Estimates from a network trained on simulations for possibly hypothetical materials:

We ran ML-r²SCAN+rVV10 with HSE06 band edges on a substitutional F impurity at the Te site (F_{Te}) in monoclinic gallium telluride (GaTe) (C2/m) (in the growth regime where the defect forms most readily) (remark: further charges may be stable) and found that its formation energy with Fermi level in mid gap is 1.56 eV. When the C interstitial (C_{i}) in monoclinic strontium zinc oxide (Sr2ZnO3) (C2/c) is calculated with an ML model of the study of a defect (r²SCAN, against HSE06's band edges) (remark: further charges may be stable), the defect's formation energy in mid-gap, under the growth that favours it is 3.70 eV. We ran ML-r²SCAN with HSE06 band edges on a Sr antisite on the Sb site (Sr_{Sb}) in orthorhombic strontium scandium indium antimonide (Sr3ScInSb4) (Pnnm) (in the growth regime where the defect forms most readily) (remark: further charges may be stable) and found that its formation energy with Fermi level in mid gap is 2.76 eV. We ran ML-r²SCAN with HSE06 band edges on a Cd antisite on the Ti site (Cd_{Ti}) in orthorhombic cadmium titanium oxide (Cd3Ti2O7) (Cmc21) (in the growth regime where the defect forms most readily) (remark: further charges may be stable) and found that its formation energy with Fermi level in mid gap is 1.66 eV.